# Estimates from a network trained on simulations for materials that may not exist (not simulated directly)

When PbMoF5 [C2/c] is calculated with ML-r2SCAN+U (remark: without LO-TO splitting), the highest zone-center phonon frequency is 558 cm-1. We ran ML-r2SCAN+U on GeSbF$_5$ [P-1, triclinic] (remark: without LO-TO splitting) and found that its highest zone-center phonon frequency is 579 cm-1. When CuV3(PO4)4 [Fmmm] is calculated with ML-DFT (r2SCAN) (remark: without LO-TO splitting), the highest zone-center phonon frequency is 1202 cm-1. We ran ML-DFT (r2SCAN) on RuCl3O9 [P2_1/c, monoclinic] (remark: without LO-TO splitting) and found that its highest zone-center phonon frequency is 1114 cm-1. When SrNi$_3$Sb [P4/nmm, tetragonal] is calculated with ML-DFT (r2SCAN) (remark: without LO-TO splitting), the highest zone-center phonon frequency is 238 cm-1. When CoCrS$_2$ [P-4m2, tetragonal] is calculated with ML-r2SCAN+rVV10 (remark: without LO-TO splitting), the highest zone-center phonon frequency is 371 cm-1. When Cd3SbBr3 [Pm] is calculated with ML-r2SCANh (remark: without LO-TO splitting), the highest zone-center phonon frequency is 211 cm-1. We ran ML-DFT (r2SCAN) on ZrScO [P4/nmm, tetragonal] (remark: without LO-TO splitting) and found that its highest zone-center phonon frequency is 453 cm-1. When K$_3$Tb(AsO$_4$)$_2$ [P2$_1$/m, monoclinic] is calculated with ML-DFT (r2SCAN) (remark: without LO-TO splitting), the highest zone-center phonon frequency is 895 cm-1. We ran ML-DFT (r2SCAN) on K3InSi9As10 [Pm] (remark: without LO-TO splitting) and found that its highest zone-center phonon frequency is 455 cm-1. We ran ML-DFT (r2SCAN) on BeB$_2$O$_4$ [Pc, monoclinic] (remark: without LO-TO splitting) and found that its highest zone-center phonon frequency is 1157 cm-1. We ran ML-DFT (r2SCAN) on EuYGa10O18 [P1] (remark: without LO-TO splitting) and found that its highest zone-center phonon frequency is 771 cm-1. When LiYAs$_2$O$_7$ [C2, monoclinic] is calculated with ML-DFT (r2SCAN) (remark: without LO-TO splitting), the highest zone-center phonon frequency is 924 cm-1. We ran ML-DFT (r2SCAN) on Cd$_3$Ga$_4$O$_9$ [Cmm2, orthorhombic] (remark: without LO-TO splitting) and found that its highest zone-center phonon frequency is 766 cm-1. We ran ML-r2SCAN+rVV10 on Ba$_2$LiGaS$_4$ [P2$_1$, monoclinic] (remark: without LO-TO splitting) and found that its highest zone-center phonon frequency is 409 cm-1. We ran ML-r2SCAN+U on CuRuF$_6$ [R-3, rhombohedral] (remark: without LO-TO splitting) and found that its highest zone-center phonon frequency is 597 cm-1. When NaSc2TaCdO7 [Pm] is calculated with ML-PBE0 (remark: without LO-TO splitting), the highest zone-center phonon frequency is 818 cm-1. We ran ML-DFT (r2SCAN) on ordered Mg$_{0.5}$Cd$_{0.25}$Zn$_{0.25}$Se [I-42m, tetragonal] (remark: without LO-TO splitting) and found that its highest zone-center phonon frequency is 290 cm-1. We ran ML-r2SCAN+rVV10 on MgSc$_3$GeN$_5$ [P-1, triclinic] (remark: without LO-TO splitting) and found that its highest zone-center phonon frequency is 743 cm-1. We ran ML-DFT (r2SCAN) on LiMn$_2$O$_2$ [Pnma, orthorhombic] (remark: without LO-TO splitting) and found that its highest zone-center phonon frequency is 593 cm-1. When Rb$_{12}$Ca$_3$Cd$_8$CuF$_{36}$ [P-3m1, trigonal] is calculated with ML-DFT (r2SCAN) (remark: without LO-TO splitting), the highest zone-center phonon frequency is 515 cm-1. We ran ML-r2SCAN+U on MgAlCrO$_4$ [P-6m2, hexagonal] (remark: without LO-TO splitting) and found that its highest zone-center phonon frequency is 755 cm-1. When K$_8$Hg$_4$PoS$_3$ [P2$_1$/c, monoclinic] is calculated with ML-r2SCAN+rVV10 (remark: without LO-TO splitting), the highest zone-center phonon frequency is 246 cm-1. When FeSb2 [Pcca] is calculated with ML-DFT (r2SCAN) (remark: without LO-TO splitting), the highest zone-center phonon frequency is 248 cm-1. When Mg$_8$PtAg$_2$ [C2/m, monoclinic] is calculated with ML-DFT (r2SCAN) (remark: without LO-TO splitting), the highest zone-center phonon frequency is 298 cm-1. We ran ML-DFT (r2SCAN) on Dy2Zr3Mn3GaSi4 [R-3m] (remark: without LO-TO splitting) and found that its highest zone-center phonon frequency is 349 cm-1. We ran ML-DFT (r2SCAN) on Ag$_2$HgSiS$_4$ [Pc, monoclinic] (remark: without LO-TO splitting) and found that its highest zone-center phonon frequency is 504 cm-1. When SrAl2SiN4 [Pmn21] is calculated with ML-DFT (r2SCAN) (remark: without LO-TO splitting), the highest zone-center phonon frequency is 930 cm-1. When MnZrNbO$_6$ [P4$_2$nm, tetragonal] is calculated with ML-r2SCAN+U (remark: without LO-TO splitting), the highest zone-center phonon frequency is 813 cm-1. We ran ML-r2SCAN+U on AlNb$_7$V$_7$AsO$_{32}$ [P1, triclinic] (remark: without LO-TO splitting) and found that its highest zone-center phonon frequency is 881 cm-1. We ran ML-hybrid DFT (HSE06) on NaAlGa4P4N12 [C2/c] (remark: without LO-TO splitting) and found that its highest zone-center phonon frequency is 1150 cm-1. When RbK2YV2O8 [P-3m1] is calculated with ML-DFT (r2SCAN) (remark: without LO-TO splitting), the highest zone-center phonon frequency is 965 cm-1.